RaSr(SO4)2 (P-3m1, trigonal) / ML-HSE06 / predicted Eg (direct) 7.1 eV
C5H8AgBrN2 (C2/m, monoclinic) / ML-r²SCAN+rVV10 / predicted Eg (direct) 3.1 eV
Rb3Ca2PuO6 (C2/m, monoclinic) / ML-r2SCAN / predicted Eg (direct) 1.6 eV
Li6Hg3Ge3Te6Se2S4 (C2) / ML-HSE06 / predicted Eg (direct) 2.0 eV